Surrogate-model predictions

ML-r²SCAN+rVV10 predicts that an OsSi (110)/Ag2BaSnS4 (001) stack has an ideal work of separation (W_sep) of 1.72 J/m².

ML-r²SCAN+rVV10 gives a VIr3 (111)/Ti2O (0001) stack an ideal work of separation (W_sep) of 6.16 J/m².

ML-r²SCAN+rVV10 predicts that a MgAu (100)/IrSi (101) stack has an ideal work of separation (W_sep) of 2.74 J/m².

ML-r²SCAN+rVV10 gives an AgCl (110)/Ba3As2O8 (01-12) stack an ideal work of separation (W_sep) of 0.99 J/m².

ML-r²SCAN+rVV10 gives Pm-3m YPd3(110) on Pm-3m KMgF3(100) (remark: this method failed a lab check: work of separation) an ideal work of separation (W_sep) of 1 J/m².

ML-r²SCAN+rVV10 predicts that a MoB (001)/Ta2Ni (211) stack has an ideal work of separation (W_sep) of 5.44 J/m².

ML-r²SCAN+rVV10 predicts that a NiSb (10-10)/Cu2GeTe3 (121) stack has an ideal work of separation (W_sep) of 0.76 J/m².

ML-r²SCAN+rVV10 gives a V2AlC (0001)/HoHg (111) stack an ideal work of separation (W_sep) of 3.16 J/m².

ML-r²SCAN+rVV10 gives a TiAl (110)/ZrTe3 (001) stack an ideal work of separation (W_sep) of 1.61 J/m².

ML-r²SCAN+rVV10 predicts that a Ca (111)/Fe4N (111) stack has an ideal work of separation (W_sep) of 2.57 J/m².

ML-r²SCAN+rVV10 gives a Hf (10-11)/OsAl2 (110) stack (remark: this method failed a lab check: work of separation) an ideal work of separation (W_sep) of 4.11 J/m².

ML-r²SCAN+rVV10 predicts that P3121 BaZnO2(01-12) on F-43m TiCoSb(110) has an ideal work of separation (W_sep) of 1.99 J/m².

ML-r²SCAN+rVV10 predicts that a BeSe (110)/GaAsO4 (01-12) stack has an ideal work of separation (W_sep) of 1.22 J/m².

ML-r²SCAN+rVV10 gives a TaAs (001)/Mo5Ge3 (110) stack an ideal work of separation (W_sep) of 4.89 J/m².

ML-r²SCAN+rVV10 gives a film of La (111) on LaScO3 (100) (orthorhombic perovskite structure) (remark: this method failed a lab check: a work of adhesion's change between two substrates) a separation work of 1.56 J/m².

ML-r²SCAN+rVV10 gives a Co2FeSi (110)/cubic GaN (110) stack (remark: this method failed a lab check: work of separation) an ideal work of separation (W_sep) of 2.44 J/m².